A fitted model's guesses for real and hypothetical materials

We ran ML-r2SCAN meta-GGA on ordered Cs₀.₅Rb₀.₅Ba₂NbO₆ (P1̄) and found that its estimated energy band gap is 3.09 eV.
When the InAlP (In content 6.25%)/InGaAs (In content 25%) heterojunction grown on GaAs(001) is calculated with ML-HSE06 + SOC (remark: this method failed a lab check), the valence band discontinuity ΔEv (positive if higher in the first layer) is -0.98 eV.
We ran ML-r2SCAN meta-GGA on Y₃Li₂NaAs₄P₂O₂₁ (Cm) and found that its high-frequency dielectric constant ε∞ is 2.87.
We ran ML-r2SCAN meta-GGA on a single titanium impurity atom in Ge (germanium) (I4/mmm) and found that its heat of solution ΔH_sol from the pure element is 0.16 eV.